Estimates, from a fitted model

Slide 4: Na4PBrO4 at a glance
ML-estimated highest zone-centre phonon frequency: 146 meV
The ML-estimated static dielectric constant of Sr3Nb2CoSe9 at room temperature is 22.2.
As discussed, the ML-estimated static dielectric constant of Ba1.57Sr0.43SmSbCe0.018O6.036 is 22.
Ca2MoO4 is described by an ML-estimated heat of formation of -2.91 eV atom⁻¹.